Q: What does ML-rev-vdW-DF2 give for Li₂I₃ [C2/m, #12]?
A: The formation energy is -0.93 eV per atom.

Q: What does ML-r2SCAN meta-GGA give for SrAg₁₀Al₂ [Fmmm, #69]?
A: The formation energy is -0.11 eV per atom.